formula, symmetry, system, functional, IP [eV]
Ag2GeOS2, Cmc2_1, (130) facet, ML-r2SCAN+rVV10, 5.9
GdI4Na, P2/m, (10-3) facet, ML-r2SCAN meta-GGA, 6.6
BaAl2O3(TeO3), Pmn21, (001) surface, ML-r2SCAN+U, 5.4
Ag2CdO4Si, Pc, (010) facet, ML-r2SCAN+rVV10, 5.7
IO6ScSr, P-31c, (10-10) facet, ML-r2SCAN+rVV10, 6.4
Cd13Mg2S18Zn3, Cm, (010) facet, ML-r2SCAN+rVV10, 6.4
CuLaO4Rb2, Pmn2_1, (110) facet, ML-r2SCAN meta-GGA, 3.0
LaLiMg2S4, P-3m1, (0001) facet, ML-r2SCAN+rVV10, 5.1
ClO10P3Sr3, Pnma, (100) facet, ML-r2SCAN meta-GGA, 6.5
Na2O7Se2, C2, (001) facet, ML-r2SCAN meta-GGA, 7.6
BrCrTe, P-3m1, (0001) facet, ML-r2SCAN+rVV10, 5.4
O4SnW, P2/c, (11-1) facet, ML-r2SCAN meta-GGA, 6.4